1. orthorhombic BeNa$_6$O$_4$(001) [Pmmn, No. 59]: ML-r2SCAN E$_{vac}$ − E$_{VBM}$ 2.46 eV